Output of a DFT surrogate for known or invented materials (not calculations).

ML-r2SCAN, against HSE06's band edges run on AgZn₂AlTe₄ (silver zinc aluminum telluride) (#82), point defect Hᵢ finished: depth of the defect's deepest level from the nearer band edge = 0.91 eV